Estimates, from a fitted model

# ML-estimated electrical resistivity [μΩ·cm]; ML-estimated atomic volume Ω [Å^3]
C₆Co₂Gd₃: 167 13.16
Mn9Ge4: 292 13.65
Mo₂P₃: 81 14.92
Au₄Mo₂Ti: 42.6 16.18
Bi₂Li: 28.8 26.6
Cr₈Te (I4/mmm, #139): 140 13.13
Co₂Dy₆Ge₇Mg₃: 83 20.0
Gd3FeB7: 113 11.77